ML estimates for real and hypothetical materials:

When ZnP2O6 in C2/c is calculated with ML-r2SCAN+U and HSE06, the static relative permittivity is 7.